Rough figures, taken from calculations and perturbed at random

Q: What does approximate HSE06 give for a complex of a lanthanum atom occupying a hafnium site and a N_O substitution in zircon-type HfSiO4?
A: The reaction energy gain for La_Hf(-1) + N_O(-1) → La_Hf–N_O(-2) is -0.19 eV.

Task: estimate the approximate HSE06 result for a nearest-neighbor pair of substitutional indium on the zinc sublattice and copper substituting for zinc in wurtzite ZnO (P63mc).
Answer: pair binding energy at total charge 0 0.11 eV

Task: estimate the approximate HSE06 result for Ti on Si's site next to interstitial N in 4H-SiC (remark: Ti_Si–N_i can rearrange into a lower defect).
Answer: energy of the +2/+1 transition above the valence band top -0.05 eV

Q: What does approximate HSE06 give for the first-neighbour pair formed by the H interstitial and a single N vacancy in orthorhombic Si2N2O (remark: v_N–H_i(0) can rearrange into a lower defect; v_N–H_i can rearrange into a lower defect; v_N can rearrange into a lower defect)?
A: The pair binding energy (v_N(-1) + H_i(+1) → v_N–H_i(0)) is 2.5 eV.

Q: What does approximate r2SCAN give for P_i [-1] in LaAlO3 (rhombohedral) (remark: r2SCAN's barrier changed by -0.32 eV from the smaller supercell to the larger, so it may not be converged in the cell's size)?
A: The migration energy (in all three dimensions) is 1.06 eV.

Q: What does approximate HSE06 give for the Al_Hf-Y_Hf complex in ferroelectric orthorhombic HfO2 (remark: the host may rearrange around Al_Hf–Y_Hf(+1); the host may rearrange around Al_Hf(+1))?
A: The association energy for Al_Hf(+1) + Y_Hf(0) → Al_Hf–Y_Hf(+1) is 1.17 eV.

Q: What does approximate HSE06 give for a complex of niobium on the zirconium site and a zirconium vacancy in monoclinic ZrO2 (remark: the host may rearrange around Nb_Zr–v_Zr(+1); the host may rearrange around v_Zr(0); v_Zr can rearrange into a lower defect)?
A: The association energy for Nb_Zr(+1) + v_Zr(0) → Nb_Zr–v_Zr(+1) is 0.42 eV.

Q: What does approximate HSE06 give for the Ta_Hf-Y_Zr pair in Hf0.5Zr0.5O2 in hafnia's polar orthorhombic form, with Hf and Zr in alternate (001) planes?
A: The charge-conserving binding energy for Ta_Hf(0) + Y_Zr(-1) → Ta_Hf–Y_Zr(-1) is 0.19 eV.

Q: What does approximate HSE06 give for the nearest-neighbour configuration of the Al-on-Ti substitution and an extra H atom between lattice sites in anatase TiO2?
A: The charge transition level (+1/0) below the conduction band minimum is 2.63 eV.

Task: estimate the approximate HSE06 result for a complex of substitutional boron on the carbon sublattice and a V_C vacancy in C (Fd-3m).
Answer: -1/-2 charge-state transition energy above the VBM 4.94 eV

Task: estimate the approximate r2SCAN result for Zn atom at an interstitial site carrying total charge 0 in YOF (rhombohedral).
Answer: diffusion barrier (within the (0 0 1) plane) 1.11 eV

Task: estimate the approximate HSE06 result for substitutional Ca on the Al site and C occupying one Al site side by side in α-Al2O3 (R-3c) (remark: the host may rearrange around C_Al–Ca_Al(+2)).
Answer: E_C − ε(+3/+2) 8.05 eV

Q: What does approximate HSE06 give for one Ga atom in place of a host Al atom and substitutional Li on the Al site side by side in wurtzite AlN?
A: The position of the +1/0 level above the VBM is 0.68 eV.

Q: What does approximate HSE06 give for the 1NN complex of the Re-on-Mo substitution with a vacant Mo site in bulk 2H-MoS2 (remark: Re_Mo–v_Mo(-3) may not be converged; at or just beyond a band edge in HSE06)?
A: The -2/-3 ionization level above the VBM is 1.62 eV.

Task: estimate the approximate HSE06 result for a complex of germanium substituting for silicon and a V_N vacancy in β-Si3N4.
Answer: binding energy (positive if they attract) (Ge_Si(0) + v_N(+3) → Ge_Si–v_N(+3)) 0.32 eV

Task: estimate the approximate HSE06 result for Be on Ga's site next to N on O's site in β-Ga2O3 (remark: the host may rearrange around Be_Ga–N_O(+3)).
Answer: binding energy (positive if they attract) (Be_Ga(0) + N_O(+3) → Be_Ga–N_O(+3)) 1.99 eV

Q: What does approximate r2SCAN give for Mn on interstitial sites, q = +2 in Y2O3 (bixbyite, unpaired electrons: 5)?
A: The long-range migration barrier (in all three dimensions) is 0.54 eV.

Q: What does approximate HSE06 give for a vacant As site beside Si on the As site in zinc-blende BAs (remark: Si_As–v_As(+1) can rearrange into a lower defect; Si_As–v_As(0) can rearrange into a lower defect; at or just beyond a band edge in HSE06)?
A: The ε(+1/0) measured down from the conduction band edge is 1.94 eV.

Q: What does approximate r2SCAN give for H interstitial with charge -1 in zircon, ZrSiO4?
A: The long-range migration barrier (in all three dimensions) is 0.35 eV.

Q: What does approximate HSE06 give for Hf on In's site next to Zr on In's site in bixbyite In2O3 (Ia-3)?
A: The binding energy (positive if they attract) (Hf_In(+1) + Zr_In(+1) → Hf_In–Zr_In(+2)) is -0.01 eV.

Q: What does approximate HSE06 give for N on Si's site next to a vacancy of Si in diamond cubic Si (Fd-3m)?
A: The thermodynamic +1/0 level above the valence band is -0.21 eV.

Task: estimate the approximate HSE06 result for Fe interstitial [+3] in SnO2 (rutile, unpaired electrons: 5).
Answer: activation energy for migration (along [0 0 1]) 0.58 eV

Q: What does approximate HSE06 give for a vacancy on the phosphorus site beside a Zn_Ga substitution in zinc-blende GaP (remark: v_P can rearrange into a lower defect)?
A: The binding energy (attraction positive) for Zn_Ga(-1) + v_P(+1) → Zn_Ga–v_P(0) is 0.86 eV.

Task: estimate the approximate HSE06 result for the Al_Ga-Al_Ga complex in wurtzite GaN.
Answer: Fermi-level-dependent binding energy at mid-gap 0.09 eV

Q: What does approximate HSE06 give for B substituting for Mg paired with a F atom occupying an O site in MgO (Fm-3m) (remark: B_Mg–F_O(-2) can rearrange into a lower defect; B_Mg–F_O can rearrange into a lower defect; at or just beyond a band edge in HSE06)?
A: The -1/-2 ionization level above the VBM is 6.34 eV.

Task: estimate the approximate HSE06 result for the Al-on-Zn substitution as a nearest neighbour of Hf on the In sublattice in InGaZnO4 (P2/m) (an ordered alloy).
Answer: binding energy with pair and constituents neutral -0.35 eV

Task: estimate the approximate HSE06 result for the As_Te-V_Cd pair in zinc-blende CdTe (remark: the host may rearrange around As_Te–v_Cd(0); As_Te–v_Cd can rearrange into a lower defect).
Answer: E_B (neutral) 0.97 eV

Task: estimate the approximate HSE06 result for the F_O-Na_Sr complex in tetragonal SrTiO3 (remark: sensitive to the host's soft mode; the perfect host can distort, which the reference lacks).
Answer: binding energy (positive if they attract) (F_O(+1) + Na_Sr(-1) → F_O–Na_Sr(0)) -0.46 eV

Task: estimate the approximate r2SCAN result for W(Ag) diffusing via V(Ag) in Ag (Fm-3m) (fcc) (remark: The lowest form has the vacancy as far from the guest as the definition allows, so they may repel, and be kept together only by the definition).
Answer: energy barrier for diffusion (excluding formation) (in all three dimensions) 1.18 eV

Q: What does approximate HSE06 give for N in place of one O atom paired with a H_i interstitial in alpha-quartz GeO2?
A: The energy lowering upon pairing, N_O(0) + H_i(+1) → N_O–H_i(+1) is 0.75 eV.

Task: estimate the approximate r2SCAN result for N(As) diffusing via V(As) carrying total charge +1 in In0.5Ga0.5As, with In and Ga in alternate (001) planes (the real alloy is mostly random).
Answer: migration barrier (along [1 0 0]) 2.14 eV

Task: estimate the approximate HSE06 result for the Cr interstitial in the +3 charge state in BeO (wurtzite, unpaired electrons: 3).
Answer: migration barrier (within the (0 0 1) plane) 2.32 eV